Learned estimates of DFT results for possibly hypothetical materials (not simulated directly):

junction between In₀.₃₇₅Ga₀.₆₂₅As and In₀.₃₇₅Al₀.₆₂₅As₀.₈₇₅Sb₀.₁₂₅ (substrate: InP(001)) | ML-HSE06+SOC (remark: this method failed a lab check) | electron barrier from the first layer into the second: 0.6 eV
junction between CdSe₀.₃₁₂₅Te₀.₆₈₇₅ and InP₀.₆₂₅Sb₀.₃₇₅ (substrate: InAs(001)) | ML-HSE06+SOC (remark: this method failed a lab check) | electron barrier from the first layer into the second: -0.2 eV
junction between InAs₀.₇₅Sb₀.₂₅ and AlAs₀.₀₆₂₅Sb₀.₉₃₇₅ (substrate: InAs(001)) | ML-HSE06+SOC (remark: this method failed a lab check) | electron barrier from the first layer into the second: 1.3 eV
In0.875Al0.125As0.6875P0.3125/InP on InAs(001) | ML-HSE06+SOC (remark: this method failed a lab check) | electron barrier from the first layer into the second: 0.2 eV
junction between In₀.₅₆₂₅Ga₀.₄₃₇₅As₀.₀₆₂₅Sb₀.₉₃₇₅ and In₀.₆₂₅Ga₀.₃₇₅Sb (substrate: AlSb(001)) | ML-HSE06+SOC (remark: this method failed a lab check) | electron barrier from the first layer into the second: 0.0 eV
junction between Hg₀.₆₈₇₅Cd₀.₃₁₂₅Te and Hg₀.₂₅Cd₀.₇₅S₀.₀₆₂₅Te₀.₉₃₇₅ (substrate: CdTe(001)) | ML-HSE06+SOC (remark: this method failed a lab check) | electron barrier from the first layer into the second: 0.4 eV
junction between In₀.₃₁₂₅Al₀.₆₈₇₅N and Al₀.₇₅Ga₀.₂₅N (substrate: GaN(0001)) | ML-HSE06+SOC (remark: this method failed a lab check) | electron barrier from the first layer into the second: 1.2 eV
junction between InAs₀.₃₁₂₅P₀.₆₈₇₅ and Zn₀.₃₇₅Mg₀.₆₂₅Se₀.₇₅Te₀.₂₅ (substrate: In₀.₃₇₅Al₀.₆₂₅As(110)) | ML-HSE06+SOC (remark: this method failed a lab check) | electron barrier from the first layer into the second: 0.7 eV